* monoclinic lithium tetrafluoroaurate (LiAuF4) [#15], sulfur-for-fluorine substitution (SF): ML-HSE06 (remark: further charges may be stable) (+/0) level relative to the valence band maximum 1.93 eV
* cubic lutetium titanate (Lu2Ti2O7) [#227], titanium-on-lutetium antisite (TiLu): ML-r²SCAN with HSE06 band edges (remark: further charges may be stable) (+/0) level relative to the valence band maximum 3.39 eV
* monoclinic CdAg4Ge2S7 [#9], cadmium-on-silver antisite (CdAg): ML-r²SCAN with HSE06 band edges (remark: further charges may be stable) (+/0) level relative to the valence band maximum 1.79 eV
* orthorhombic Sc2SbN3 [#36], antimony-on-scandium antisite (SbSc): ML-HSE06 (remark: further charges may be stable) (+/0) level relative to the valence band maximum 0.73 eV
* LiGdMg6Ga8Al8O32 [P1], Si on Al's site: ML-HSE06 (remark: further charges may be stable) (+/0) level relative to the valence band maximum 5.61 eV
* rhombohedral Rh3LiK2F12 [#166], lanthanum-for-potassium substitution (LaK): ML-HSE06 (remark: further charges may be stable) (+/0) level relative to the valence band maximum 2.56 eV
* AgHg2AlS4 [I-42m], Mg on Al's site: ML-r²SCAN with HSE06 band edges (remark: further charges may be stable) (+/0) level relative to the valence band maximum 0.21 eV
* Cu3TaTe4 [P-43m], W on Ta's site: ML-r²SCAN+rVV10 with HSE06 band edges (remark: further charges may be stable) (+/0) level relative to the valence band maximum 1.09 eV
* lapieite (NiCuSbS3), magnesium-for-copper substitution (MgCu): ML-HSE06 (remark: further charges may be stable) (+/0) level relative to the valence band maximum 1.22 eV
* rhombohedral WZn3O6 [#148], oxygen self-interstitial (O_i): ML-HSE06 (remark: further charges may be stable) (+/0) level relative to the valence band maximum 1.21 eV
* MgAu2O4 [I41/a], C on O's site: ML-r²SCAN with HSE06 band edges (remark: further charges may be stable) (+/0) level relative to the valence band maximum 1.30 eV
* orthorhombic InLi3F6 [#33], missing fluorine atom (VF): ML-DD-RSH-CAM (remark: further charges may be stable) (+/0) level relative to the valence band maximum 8.87 eV
* rhombohedral In6TeO12 [#148], gadolinium-for-indium substitution (GdIn): ML-r²SCAN with HSE06 band edges (remark: further charges may be stable; 4f levels left out) (+/0) level relative to the valence band maximum 0.64 eV
* trigonal YScTeO6 [#163], missing tellurium atom (VTe): ML-HSE06 (remark: further charges may be stable) (+/0) level relative to the valence band maximum 2.10 eV
* monoclinic Sc3ONTe2 [#12], missing scandium atom (VSc): ML-HSE06 (remark: further charges may be stable) (+/0) level relative to the valence band maximum 0.21 eV
* rhombohedral silver indium oxide (AgInO2) [#166], interstitial hydrogen (H_i): ML-r²SCAN with HSE06 band edges (remark: further charges may be stable) (+/0) level relative to the valence band maximum 1.55 eV
* monoclinic Ba2SiSe4 [#11], fluorine-for-selenium substitution (FSe): ML-r²SCAN+rVV10 with HSE06 band edges (remark: further charges may be stable) (+/0) level relative to the valence band maximum 1.93 eV
* orthorhombic Ga2Zn2O5 [#63], rhodium-for-gallium substitution (RhGa): ML-DD-RSH-CAM (remark: further charges may be stable) (+/0) level relative to the valence band maximum 2.14 eV
* HgZnGe2P4 [I-4], Sb on Ge's site: ML-r²SCAN with HSE06 band edges (remark: further charges may be stable) (+/0) level relative to the valence band maximum 1.36 eV
* monoclinic Ca3Si2P4 [#14], missing phosphorus atom (VP): ML-r²SCAN with HSE06 band edges (remark: further charges may be stable) (+/0) level relative to the valence band maximum 1.54 eV
* orthorhombic LiB6C [#38], carbon self-interstitial (C_i): ML-DD-RSH-CAM (remark: further charges may be stable) (+/0) level relative to the valence band maximum 1.07 eV
* triclinic Hf4Lu2BaS12 [#2], phosphorus-for-sulfur substitution (PS): ML-r²SCAN+rVV10 with HSE06 band edges (remark: further charges may be stable) (+/0) level relative to the valence band maximum 0.75 eV
* rhombohedral LaSrAsSe [#160], selenium-on-arsenic antisite (SeAs): ML-HSE06 (remark: further charges may be stable) (+/0) level relative to the valence band maximum 1.30 eV
* tetragonal CuYOTe [#129], interstitial hydrogen (H_i): ML-r²SCAN with HSE06 band edges (remark: further charges may be stable) (+/0) level relative to the valence band maximum 0.51 eV
* Ba2P2S6 [P21/c], N on S's site: ML-HSE06 (remark: further charges may be stable) (+/0) level relative to the valence band maximum 0.82 eV
* orthorhombic hafnium germanate (HfGeO4) [#65], hafnium self-interstitial (Hf_i): ML-r²SCAN with HSE06 band edges (remark: further charges may be stable) (+/0) level relative to the valence band maximum 3.82 eV
* rhombohedral AlZnAsS [#160], titanium-for-aluminum substitution (TiAl): ML-HSE06 (remark: further charges may be stable) (+/0) level relative to the valence band maximum 0.81 eV
* Al2GeO4F2 [Pnma], Cr on Al's site: ML-r²SCAN with HSE06 band edges (remark: further charges may be stable) (+/0) level relative to the valence band maximum 1.55 eV
* BaF2 [Fm-3m], S on F's site: ML-HSE06 (remark: further charges may be stable) (+/0) level relative to the valence band maximum 3.65 eV
* Si [R-3m], P on Si's site: ML-r²SCAN with HSE06 band edges (remark: further charges may be stable) (+/0) level relative to the valence band maximum 0.88 eV
* rhombohedral Sn2Li2TeSe2 [#166], missing tin atom (VSn): ML-HSE06 (remark: further charges may be stable) (+/0) level relative to the valence band maximum 0.01 eV
* Sc2CF2 [P-3m1], Al on C's site: ML-DD-RSH-CAM (remark: further charges may be stable) (+/0) level relative to the valence band maximum 1.65 eV